Na6Cr2Fe3Cu5F37 (Ccce) by ML-r2SCAN+U => effective mass of a hole (m*h) 15.1 m_0
Rh3Au/Al2O3, with 4.5 interfacial O atoms per nm² by ML-DFT-r2SCAN (remark: a learned potential made the glass; this method failed a lab check) => effective workfunction Φ_eff 5.97 eV
Ba3Ir2O9 (R-3c), temperature: 300 K by ML-DFT-r2SCAN => kL (no isotope scattering) 1.95 W/(m·K)
InAs/Al0.75Ga0.25As0.375Sb0.625 on InP(001) by ML-HSE06 + spin-orbit coupling (remark: this method failed a lab check) => CBM of Al0.75Ga0.25As0.375Sb0.625 relative to InAs 1.17 eV
Ba0.5Pb0.5TiO3/KTa0.5Sb0.5O3 on a (001) SrTiO3 substrate by an ML model of a dielectric-dependent hybrid + spin-orbit coupling (remark: this method failed a lab check) => VBM of Ba0.5Pb0.5TiO3 relative to KTa0.5Sb0.5O3 1.62 eV
Co in Pd at 700 K by ML-DFT-r2SCAN => free energy of solute segregation to grain boundaries -0.17 eV
Ag3AsS4 (Pmn21), N-on-S substitution (N_S) by ML-r2SCAN with HSE06 band edges (remark: further charges may be stable) => ε(0/1-) − Ev 0.59 eV
KMg2In2I7 (C2/m) by ML-DFT-HSE06 => estimated band gap 3.00 eV
Mg(0001)/YAlO3(100) (orthorhombic perovskite type) by ML-r2SCAN+rVV10 with HSE06 band edges => Ec − EF at the interface 2.41 eV
Bi2Se2S (R-3m), S self-interstitial (S_i), in the growth limit that most favours this defect by ML-r2SCAN+rVV10 with HSE06 band edges (remark: further charges may be stable) => defect formation enthalpy with the Fermi energy at midgap 1.37 eV
Ti3Au2In3 (P-62m) by ML-DFT-r2SCAN => Drude plasma frequency 2.39 eV
a-Ta0.64Ge0.36O2.32 by ML-r2SCAN+rVV10 (remark: a learned potential made the glass) => energy of formation from the elements -2.59 eV/atom
amorphous Be0.7Hf0.3O1.3 on GaN by ML-r2SCAN with hybrid band edges (remark: a learned potential made the glass; this method failed a lab check) => conduction-edge offset (Be0.7Hf0.3O1.3 minus GaN) 2.47 eV
La3Bi5O12 (P21) by ML-DFT-HSE06 => estimated band gap 3.45 eV
C4H3KO4 (Pbcm), H migration by the vacancy mechanism, charge: 2, path: the easiest by ML-HSE06 on a learned potential's paths => Em 0.68 eV
CsTaVO5F (Cc) by ML-DFT-r2SCAN => ion-clamped dielectric constant (r²SCAN) 3.91